# A fitted model's guesses for possibly hypothetical materials

We ran ML-DFT (r2SCAN) on Sc3AgZn8 (No. 156) and found that its stiffness matrix element C33 is 173 GPa.

We ran ML-r2SCAN+rVV10 on Sr2GaSnP (No. 11) and found that its stiffness matrix element C33 is 57 GPa.

We ran ML-DFT (r2SCAN) on Li2SrThF8 (No. 82) and found that its stiffness matrix element C33 is 98 GPa.

We ran ML-r2SCAN+U on Na2NiZr4O10 (P-1) and found that its stiffness matrix element C33 is 195 GPa.